## NTe2O6 [Pnma, orthorhombic]
ML-HSE results
remark: without LO-TO splitting
ω_max(Γ): 1297 1/cm